Wherever a method is named below, the value is a machine-learned estimate of what it would give, not a calculation or measurement. Some random noise has been added.

The entry for the complex formed when one Al atom in an interstitial position joins the Te3V complex in germanium records the surrogate HSE06 interstitial trapping energy (energy before capture minus energy after, neutral charge states throughout) as 1.41 eV.
The binding energy for Cu at a site normally held by Ge and one La atom in place of a host Ge atom in adjacent positions in the SiGe (F-43m) lattice (remark: all defects neutral), according to surrogate HSE06, is 1.6 eV.
Evaluating the neutral complex binding energy for a defect pair in silicon with substitutional Zn next to a single N interstitial with surrogate HSE06 gives 1.2 eV.
The surrogate HSE06 total binding energy for a vacancy whose nearest neighbours include two Sb and two Mg in silicon (remark: all defects neutral) is 6.8 eV.
The surrogate HSE06 prediction for the interstitial-to-cluster binding energy of the dopant-decorated vacancy Si3V in Ge with an interstitial Mo atom attached (remark: all defects neutral) is 4.2 eV.
If surrogate HSE06 is used for a vacant site bordered by one Sn and two Bi in substitutional positions in Si (remark: all defects neutral), the resulting total cluster binding energy is 4.64 eV.
Next is the Cu_Ge substitutional defect adjacent to H on the Si sublattice in SiGe (F-43m), where surrogate HSE06 puts the pair binding energy (energy of the isolated neutral defects minus that of the neutral pair) at about 1.0 eV.
Estimated defect-pair binding energy for the Na interstitial immediately neighbouring Ni at a site normally held by Si in SiGe (F-43m) (remark: all defects neutral) (surrogate HSE06): about 1.2 eV.
Density functional theory with surrogate HSE06 puts the interstitial detachment energy (cost of moving the added interstitial far from the cluster, all species neutral) for a vacant site bordered by two P in substitutional positions in Si with an extra vanadium atom between lattice sites attached at about 3.0 eV.
Evaluating the binding energy for the first-neighbour pair formed by interstitial N and the N_i defect in Si (remark: all defects neutral) with surrogate HSE06 gives 1.3 eV.
With exchange and correlation described by surrogate HSE06, the neutral-interstitial binding energy for an interstitial B atom trapped by a vacant site bordered by four Zn in substitutional positions in Si (Fd-3m) is 1.9 eV.
System: Ge (Fd-3m) with the Al-on-Ge substitution sitting right next to the Fe_i defect; functional: surrogate HSE06; neutral-pair binding energy: 0.9 eV.
Using surrogate HSE06, we find that the neutral complex binding energy for an extra Pt atom between lattice sites as a nearest neighbour of Cu at an interstitial site in germanium is 1.05 eV.
Surrogate HSE06 vacancy-dopant cluster binding energy (amount by which the neutral cluster lies below all its isolated neutral parts) for a vacancy with two N on neighbouring lattice sites in Si (Fd-3m): about 4.90 eV.
Applied to the Cl interstitial held at the vacancy-dopant cluster PV in Ge (Fd-3m), surrogate HSE06 gives the incremental binding energy (separate cluster and interstitial minus the combined complex, all neutral) as 3.06 eV.
Estimated defect-pair binding energy (all species neutral, positive for attraction) for C substituting for Si directly beside Pd at an interstitial site in silicon (surrogate HSE06): 0.31 eV.
Going by surrogate HSE06, the pair binding energy (energy of the isolated neutral defects minus that of the neutral pair) for the Ga_Ge substitutional defect paired with an interstitial S atom at nearest-neighbour distance in Ge should be about 0.64 eV.
The entry for a vacancy with two As and two Si on neighbouring lattice sites in germanium records the surrogate HSE06 total binding energy (fully separated minus clustered, neutral charge states throughout) as 3.2 eV.
